Learned estimates of DFT results for real and hypothetical materials (not calculations)

Task: estimate the ML-r2SCAN+rVV10 with HSE06 band edges result for the ML ZrNCl/In(101) interface (remark: this method failed a lab check).
Answer: barrier height Φ_Bn 0.16 eV

Task: estimate the ML-r2SCAN with HSE06 band edges result for Si on Na's site in Na4CdSi2Se6 [C2] (in the growth that favours it most) (remark: further charges may be stable).
Answer: defect formation energy E^f for a mid-gap Fermi level 1.85 eV

Q: What does ML-r²SCAN give for LaHfAg6 [P4/mmm]?
A: The bulk modulus is 91 GPa.

Task: estimate the ML-r2SCAN+rVV10 result for amorphous In16.2Sn14.4Si5.4O64 (remark: a learned potential made the glass).
Answer: E-modulus 108 GPa